Estimated by a model fitted to DFT

ML-predicted HSE06 run on alpha-Al2O3 (R-3c), Ta_Al-V_Al pair (remark: shallow levels aren't counted) finished: +1/0 thermodynamic level (from VBM) = 1.1 eV
ML-HSE06 run on β-Ga2O3, N_i-Ni_i pair (remark: shallow levels aren't counted) finished: thermodynamic +1/0 level above the valence band = 3 eV
ML-predicted HSE06 run on 4H-SiC, Be_C-Br_C pair (remark: shallow levels aren't counted) finished: transition level above valence band (0/-1) = 2.56 eV
ML-HSE06 run on c-In2O3, complex of Be on the In site and a F atom occupying an O site (remark: shallow levels aren't counted) finished: transition level above valence band (+1/0) = 0.75 eV
ML-estimated HSE06 run on low quartz (SiO2), Fe at an interstitial site immediately neighbouring a single Ba atom replacing Si (remark: shallow levels aren't counted) finished: ε(0/-1) − E_V = 3.13 eV
ML-HSE06 run on wurtzite GaN (P63mc), substitutional Nb on the Ga sublattice beside substitutional Al on the Ga sublattice (remark: shallow levels aren't counted) finished: thermodynamic charge transition level (+2/+1) from the valence band = 2.08 eV
ML-estimated HSE06 run on monoclinic HfO2 (P21/c), Zr_Hf-H_i pair (remark: shallow levels aren't counted) finished: location of ε(+1/-1) above the valence band edge = 4 eV
ML-estimated HSE06 run on β-Si3N4, nearest-neighbour pair of the Al_Si substitutional defect and a single Y atom replacing Si (remark: shallow levels aren't counted) finished: ε(0/-1) above the valence band maximum = 0.86 eV
estimated HSE06 run on diamond cubic Si (Fd-3m), interstitial N next to interstitial Ni (remark: shallow levels aren't counted) finished: (+1/0) level measured from the valence band maximum = 0.5 eV
ML-estimated HSE06 run on h-BN (P63/mmc), interstitial K directly beside Cl at an interstitial site (remark: shallow levels aren't counted) finished: thermodynamic charge transition level (+2/+1) from the valence band = 2.08 eV
surrogate HSE06 run on wurtzite ZnO (P63mc), Mg at a site normally held by Zn in the first coordination shell of one Te atom in place of a host O atom (remark: shallow levels aren't counted) finished: position of the +1/0 level above the VBM = 0.56 eV
ML-predicted HSE06 run on HfZrO4 (Pc), Sr_Hf-Co_i pair, an ordered alloy (remark: shallow levels aren't counted) finished: (+1/0) level measured from the valence band maximum = 1.93 eV